Surrogate-model predictions

crystal & theory & remark & work of separation [J/m²] \\
\hline
cubic RuAl(100)/SiO2(101) [I-42d] stack & ML-r2SCAN+rVV10 & this method failed a lab check: work of separation & 2.53 \\
hexagonal WSe2(0001)/monoclinic AlGa3N4(010) [wurtzite (11-20)] stack & ML-r2SCAN+rVV10 & - & 0.4 \\
tetragonal V8N(100)/hexagonal Zr3Al3C5(0001) stack & ML-r2SCAN+rVV10 & - & 3.56 \\
tetragonal CuAlS2(101)/tetragonal AgInSe2(110) stack & ML-r2SCAN+rVV10 & - & 0.76 \\
rhombohedral CdCN2(01-12)/antiperovskite K3AuO(110) stack & ML-r2SCAN+rVV10 & - & 0.43 \\
I41/amd ThCl4(100) on P3121 Se(10-10) & ML-r2SCAN+rVV10 & - & 0.16 \\
P63/mmc PdTe(10-10) on Pnma SrZrO3(001) & ML-r2SCAN+rVV10 & this method failed a lab check: work of separation & 0.66 \\
Re(0001) coating on TaN-terminated ε-Fe2N-type Ta2N(10−11) & ML-r2SCAN+rVV10 & this method has passed no lab check, and failed one on pairs that react & 3.67 \\
Pm-3m ScPd3(100) on Cmcm SnSe(111) & ML-r2SCAN+rVV10 & this method failed a lab check: work of separation & 2.08 \\
cubic MgAu(100)/rhombohedral InF3(10-11) stack & ML-r2SCAN+rVV10 & this method failed a lab check: work of separation & 2.38 \\
orthorhombic Ru4Si3(010)/orthorhombic Pd2B(101) stack & ML-r2SCAN+rVV10 & - & 3.67 \\
anti-Ruddlesden-Popper Ca4P2O(001)/cubic HfPdSn(100) stack & ML-r2SCAN+rVV10 & - & 1.9 \\
cubic TaN(100)/bcc K(110) stack & ML-r2SCAN+rVV10 & - & 0.49 \\
rock-salt GdSb(100)/cubic Ir(100) stack & ML-r2SCAN+rVV10 & - & 3.4 \\
AgMg(110) coating on Mo-terminated A15-type Mo3Si(001) & ML-r2SCAN+rVV10 & this method has passed no lab check, and failed one on pairs that react & 2.3 \\
cubic VN(100)/tetragonal Pt3Ge(101) stack & ML-r2SCAN+rVV10 & - & 1.93 \\
Na(110) coating on rutile-type MgF2(100) & ML-r2SCAN+rVV10 & this method failed a lab check: a work of adhesion's change between two substrates & 0.37 \\
Sr(001) on HfO2(110) (polar orthorhombic hafnia structure) & ML-r2SCAN+rVV10 & this method failed a lab check: a work of adhesion's change between two substrates & 1.14 \\
Immm RbO(001) on F-43m TiNiSn(110) & ML-r2SCAN+rVV10 & - & 0.52 \\
orthorhombic CuTe(001)/B27-TiB(001) stack & ML-r2SCAN+rVV10 & - & 1.5 \\
bcc Mo(110)/orthorhombic SiSe2(100) stack & ML-r2SCAN+rVV10 & this method failed a lab check: work of separation & 2.45 \\
cubic MgS(100)/orthorhombic Au2O3(010) stack & ML-r2SCAN+rVV10 & - & 2.1 \\
P-6m2 TaN(10-11) on P6/mmm NbAu2(10-10) & ML-r2SCAN+rVV10 & - & 4.63 \\
tetragonal TiAl3(101)/cubic LaZn(100) stack & ML-r2SCAN+rVV10 & - & 2.94 \\